Estimates, from a fitted model

Each compound, then its ML-estimated modulus of compression [GPa]
GeBi2 41.3
FeS1.3034Se0.0266 46.6
Ho2GeO5 102
GaO2 [P4_2/mnm] 219
Tm2CoPdS5 85
Al0.6In0.4As 70
CaO6 24.5
hafnium selenite 35.0
CeSn12Ru4 98
Ga2Fe3Ge3O12 [Ia-3d] 170
KCeCr4O8 159
BaGe3Ni 74
AlN0.96O0.04 210
HRuBr4 12.1
Mn3W [Pnma] 185
Ba3As4Ni3 61
CaGaH5 29.9
Br2Na [Fm-3m] 14.5
Cd0.97Zn0.03Se 53
Zn0.9Be0.1Te 53
Sm2BaAl2O7 157
K3Si2Ni2AsO10 70
Ca2Nb4H9C7 91
HfZrNbW [Im-3m] 141